At the ML-r2SCAN+rVV10 level, the gallium sulfide Ga2S3 (space group P6/mmm) (at a temperature of 300 K) shows a percent of heat-carrying phonon scattering due to four-phonon processes of 10.8.
According to ML-r2SCAN meta-GGA, NaMoGeS4 (space group Imma) (at a temperature of 300 K) has a percent of heat-carrying phonon scattering due to four-phonon processes of 6.6.
According to ML-r2SCAN+U, the iron platinum vanadium oxide FePtVO6 (space group P-31c) (at a temperature of 300 K) has a percent of heat-carrying phonon scattering due to four-phonon processes of 4.64.
At the ML-r2SCAN meta-GGA level, SrHfSi5C2F16 (space group C2/c) (at a temperature of 300 K) shows a percent of heat-carrying phonon scattering due to four-phonon processes of 25.9.